These calculated values have been blurred a little, so none is exact.

The value we adopt for the approximate r²SCAN (VASP, on a learned potential's structure, cutoff ev: 450, mesh ang: 32, semicore: True) segregation energy per defect of a Σ13(510) grain boundary in Mo with C in hole 1 and O for its roomy atom is about -1.7 eV.
Approximate r²SCAN+rVV10 with HSE06 band edges hole barrier from the lower sheet into the upper for ZrSSe on WTeS (remark: this method failed a lab check: barrier for holes): 0.27 eV.
System: a CdCl2/PtTeSe van der Waals heterostructure; functional: approximate r²SCAN+rVV10 with HSE06 band edges; electron barrier from the lower sheet into the upper: about 1.6 eV.
We report the approximate HSE06 shift of the band offsets (Al0.25Ga0.75N less GaN) for Cl as an interstitial at the interface of Al0.25Ga0.75N on GaN(0001) (2.85×10¹⁴ per cm²) (remark: a nearly equal site gives another shift) as 1.14 eV.
According to approximate r²SCAN+rVV10 with HSE06 band edges, the valence offset (film less substrate) for InAs(110) [F-43m] deposited on CaMg2Bi2(0001) [P-3m1] equals -0.73 eV.
The approximate HSE06 data give the binding energy (positive if they attract) (between neutral defects) for a defect pair of Si incorporated on the Hf sublattice and W incorporated on the Hf sublattice (Si_Hf–W_Hf) in monoclinic HfO2 (P2_1/c) as about -0.09 eV.
In the case of a defect pair of Al incorporated on the Ga sublattice and S incorporated on the N sublattice (Al_Ga–S_N) in wurtzite GaN (P6_3mc), the lowest energy found relative to the nearest pair (charge +1, 3.73 Å apart) from approximate r2SCAN is about -0.27 eV.
Based on approximate r²SCAN+rVV10 with HSE06 band edges, the electron barrier from the lower sheet into the upper for a LaOBr/SnS2 van der Waals heterostructure is estimated at 2.54 eV.
The approximate r2SCAN data give the solute-vacancy binding energy (positive if they attract) for Pt-vacancy-assisted migration of Pt-site Ru in fcc Pt (Fm-3m) (remark: The final single points moved r2SCAN's barrier by -0.27 eV, so it depends on the k-points, or on which electronic state a run finds) as about 0.1 eV.
